ML-r2SCAN gives Zr<sub>8</sub>AlInC<sub>5</sub> [#194] a maximum plasma frequency of 3.90 eV.

ML-r2SCAN predicts that Ti<sub>5</sub>Rh<sub>4</sub>Ga [#123] has a maximum plasma frequency of 4.59 eV.

ML-r2SCAN predicts that Sr<sub>5</sub>Pd<sub>2</sub>Ga [#140] has a maximum plasma frequency of 1.99 eV.

ML-r2SCAN predicts that LuNiGa [#62] has a maximum plasma frequency of 4.48 eV.

ML-r2SCAN predicts that InTi<sub>2</sub>SnTe<sub>6</sub> [#99] has a maximum plasma frequency of 2.02 eV.

ML-r2SCAN gives SrAgGa<sub>2</sub>Sn [#44] a maximum plasma frequency of 5.07 eV.

ML-r2SCAN predicts that TeNbIn<sub>2</sub> [#63] has a maximum plasma frequency of 3.67 eV.

ML-r2SCAN gives Y2PtAg3 [Pmm2] a maximum plasma frequency of 5.18 eV.

ML-r2SCAN gives Hg<sub>4</sub>ZrN<sub>4</sub> [#87] a maximum plasma frequency of 1.97 eV.

ML-r2SCAN predicts that LaSc<sub>2</sub>Hf<sub>3</sub> [#123] has a maximum plasma frequency of 4.00 eV.

ML-r2SCAN gives ZnCa<sub>4</sub>S<sub>3</sub> [#194] a maximum plasma frequency of 2.34 eV.

ML-r2SCAN gives Ge<sub>3</sub>Rh<sub>2</sub>CuHg<sub>3</sub> [#189] a maximum plasma frequency of 4.97 eV.

ML-r2SCAN gives LaIn<sub>9</sub>Al<sub>2</sub> [#141] a maximum plasma frequency of 5.11 eV.

ML-r2SCAN predicts that NiPt9Sn2 [P4/mmm] has a maximum plasma frequency of 2.99 eV.

ML-r2SCAN predicts that Y<sub>4</sub>TeSe<sub>2</sub>S [#10] has a maximum plasma frequency of 3.76 eV.

ML-r2SCAN gives LaInSi [#14] a maximum plasma frequency of 2.20 eV.

ML-r2SCAN gives Zr<sub>3</sub>ScZn<sub>3</sub>Fe<sub>2</sub>W [#166] a maximum plasma frequency of 2.66 eV.

ML-r2SCAN predicts that Ba3PdPt [Cmcm] has a maximum plasma frequency of 2.27 eV.

ML-r2SCAN predicts that Nb<sub>2</sub>CH [#166] has a maximum plasma frequency of 6.43 eV.

ML-r2SCAN predicts that Mg<sub>8</sub>Au<sub>2</sub>Cr [#44] has a maximum plasma frequency of 5.21 eV.

ML-r2SCAN gives Ca<sub>2</sub>Ni<sub>3</sub>PdAs<sub>4</sub> [#115] a maximum plasma frequency of 4.13 eV.

ML-r2SCAN gives TiNb<sub>2</sub>C<sub>3</sub> [#62] a maximum plasma frequency of 5.87 eV.

ML-r2SCAN gives Y<sub>3</sub>Co<sub>2</sub>Si<sub>7</sub> [#65] a maximum plasma frequency of 4.76 eV.

ML-r2SCAN+rVV10 gives Nb<sub>4</sub>Cd<sub>6</sub>SO [#47] a maximum plasma frequency of 3.77 eV.

ML-r2SCAN gives Sr<sub>3</sub>Ga<sub>4</sub> [#71] a maximum plasma frequency of 3.28 eV.

ML-r2SCAN+rVV10 predicts that MnHf<sub>2</sub>Te<sub>4</sub> [#10] has a maximum plasma frequency of 2.98 eV.

ML-r2SCAN predicts that Sc<sub>4</sub>Co<sub>2</sub>AgAl [#166] has a maximum plasma frequency of 3.25 eV.

ML-r2SCAN predicts that Ba<sub>2</sub>Au<sub>3</sub>Si<sub>4</sub>Bi [#115] has a maximum plasma frequency of 3.96 eV.

ML-r2SCAN predicts that Y2Pd2In [P4/mbm] has a maximum plasma frequency of 4.31 eV.

ML-r2SCAN gives Li<sub>6</sub>Ca<sub>2</sub>H<sub>6</sub>Pd<sub>9</sub>Au [#21] a maximum plasma frequency of 4.40 eV.

ML-r2SCAN predicts that Ba2In5Ga3 [P-4m2] has a maximum plasma frequency of 4.27 eV.

ML-r2SCAN predicts that HfZr<sub>3</sub>InNi<sub>10</sub>W [#156] has a maximum plasma frequency of 2.13 eV.